{"formula": "FeSI bilayer", "xc": "ML-r2SCAN+rVV10", "remark": "this method failed a lab check", "separation work [J m-2]": 0.258}
{"formula": "CrSeS4 bilayer", "xc": "ML-r2SCAN+rVV10", "remark": "this method failed a lab check", "separation work [J m-2]": 0.312}
{"formula": "bilayer BaSb2F12", "xc": "ML-r2SCAN+rVV10", "remark": "this method failed a lab check", "separation work [J m-2]": 0.284}
{"formula": "ReSeS bilayer", "xc": "ML-r2SCAN+rVV10", "remark": "this method failed a lab check", "separation work [J m-2]": 0.333}
{"formula": "AsNi2S3 bilayer", "xc": "ML-r2SCAN+rVV10", "remark": "this method failed a lab check", "separation work [J m-2]": 0.492}
{"formula": "bilayer InSiTe3", "xc": "ML-r2SCAN+rVV10", "remark": "this method failed a lab check", "separation work [J m-2]": 0.260}
{"formula": "LaCl2 bilayer", "xc": "ML-r2SCAN+rVV10", "remark": "this method failed a lab check", "separation work [J m-2]": 0.211}
{"formula": "ScHBr2 bilayer", "xc": "ML-r2SCAN+rVV10", "remark": "this method failed a lab check", "separation work [J m-2]": 0.198}
{"formula": "TaPt2Br2 bilayer", "xc": "ML-r2SCAN+rVV10", "remark": "this method failed a lab check", "separation work [J m-2]": 0.307}
{"formula": "Nb2AgSe4 bilayer", "xc": "ML-r2SCAN+rVV10", "remark": "this method failed a lab check", "separation work [J m-2]": 0.413}
{"formula": "Ni5AlI2 bilayer", "xc": "ML-r2SCAN+rVV10", "remark": "this method failed a lab check", "separation work [J m-2]": 0.350}
{"formula": "bilayer Mn3Te4", "xc": "ML-r2SCAN+rVV10", "remark": "this method failed a lab check", "separation work [J m-2]": 0.505}
{"formula": "LaOI bilayer", "xc": "ML-r2SCAN+rVV10", "remark": "this method failed a lab check", "separation work [J m-2]": 0.257}
{"formula": "AcSiI bilayer", "xc": "ML-r2SCAN+rVV10", "remark": "this method failed a lab check", "separation work [J m-2]": 0.227}
{"formula": "bilayer TaF4", "xc": "ML-r2SCAN+rVV10", "remark": "this method failed a lab check", "separation work [J m-2]": 0.444}
{"formula": "Ni2AsTe2 bilayer", "xc": "ML-r2SCAN+rVV10", "remark": "this method failed a lab check", "separation work [J m-2]": 0.379}
{"formula": "AgBiP2S6 bilayer", "xc": "ML-r2SCAN+rVV10", "remark": "this method failed a lab check", "separation work [J m-2]": 0.267}
{"formula": "Cu2PNb2 bilayer", "xc": "ML-r2SCAN+rVV10", "remark": "this method failed a lab check", "separation work [J m-2]": 0.414}
{"formula": "V2GaS2 bilayer", "xc": "ML-r2SCAN+rVV10", "remark": "this method failed a lab check", "separation work [J m-2]": 0.404}
{"formula": "bilayer CoI2", "xc": "ML-r2SCAN+rVV10", "remark": "this method failed a lab check", "separation work [J m-2]": 0.217}
{"formula": "PtSb2Se4 bilayer", "xc": "ML-r2SCAN+rVV10", "remark": "this method failed a lab check", "separation work [J m-2]": 0.353}
{"formula": "CoNiSe4 bilayer", "xc": "ML-r2SCAN+rVV10", "remark": "this method failed a lab check", "separation work [J m-2]": 0.686}
{"formula": "TaNi2Te3 bilayer", "xc": "ML-r2SCAN+rVV10", "remark": "this method failed a lab check", "separation work [J m-2]": 0.354}
{"formula": "bilayer Lu3Te4", "xc": "ML-r2SCAN+rVV10", "remark": "this method failed a lab check", "separation work [J m-2]": 0.305}
{"formula": "OsOBr2 bilayer", "xc": "ML-r2SCAN+rVV10", "remark": "this method failed a lab check", "separation work [J m-2]": 0.284}
{"formula": "TaLiAs2S6 bilayer", "xc": "ML-r2SCAN+rVV10", "remark": "this method failed a lab check", "separation work [J m-2]": 0.260}
{"formula": "Ta2Te bilayer", "xc": "ML-r2SCAN+rVV10", "remark": "this method failed a lab check", "separation work [J m-2]": 0.524}
{"formula": "MnSe2 bilayer", "xc": "ML-r2SCAN+rVV10", "remark": "this method failed a lab check", "separation work [J m-2]": 0.316}
{"formula": "TiPSe3 bilayer", "xc": "ML-r2SCAN+rVV10", "remark": "this method failed a lab check", "separation work [J m-2]": 0.275}
{"formula": "NbCoTe2 bilayer", "xc": "ML-r2SCAN+rVV10", "remark": "this method failed a lab check", "separation work [J m-2]": 0.372}
{"formula": "NbSe2I2 bilayer", "xc": "ML-r2SCAN+rVV10", "remark": "this method failed a lab check", "separation work [J m-2]": 0.232}
{"formula": "NbIrSe4 bilayer", "xc": "ML-r2SCAN+rVV10", "remark": "this method failed a lab check", "separation work [J m-2]": 0.352}